README: all listed values are machine-learned estimates of what the stated method would give and should not be cited as calculations or measurements. Some random noise has been added.

The neutral-pair binding energy (positive when the pair is more stable than its separate neutral parts) for one Nb atom in an interstitial position paired with the Co_i defect at nearest-neighbour distance in SiGe, according to ML-predicted HSE06, is about 1.34 eV.
For the interstitial trapping energy (energy before capture minus energy after, neutral charge states throughout) for a vacancy decorated with three Sb on adjacent substitutional sites in silicon after capturing interstitial Fe, the ML-predicted HSE06 value is about 2.0 eV.
System: interstitial Zr added to the dopant-decorated vacancy SV in silicon (remark: all defects neutral); functional: ML-predicted HSE06; stepwise interstitial binding energy: about 2.5 eV.
Within the ML-predicted HSE06 approximation, the pair binding energy (neutral charge states, negative if unbound) for one La atom in place of a host Ge atom with a single Ta interstitial as its nearest neighbour in germanium takes the value 2.1 eV.
The value we adopt for the ML-predicted HSE06 incremental interstitial binding energy of the Zr interstitial held at the P3V cluster in Si (Fd-3m) (remark: all defects neutral) is 2.89 eV.
When the nearest-neighbour pair of the Nb interstitial and In on the Si sublattice in SiGe (F-43m) (remark: all defects neutral) is treated with ML-predicted HSE06, the pair binding energy is 1.5 eV.
Modelling the defect in Ge made by adding an interstitial Pd atom to the dopant-decorated vacancy Bi4V with ML-predicted HSE06, one finds that the capture energy (drop in energy on adding one neutral interstitial to the neutral cluster) is 0.85 eV.
Evaluating the total binding energy for the vacancy-centred Mg2As2V cluster in silicon (remark: all defects neutral) with ML-predicted HSE06 gives 7.2 eV.
The table lists the ML-predicted HSE06 pair binding energy (neutral charge states, negative if unbound) for germanium with a single Fe interstitial sitting right next to the Au-on-Ge substitution as about 0.9 eV.
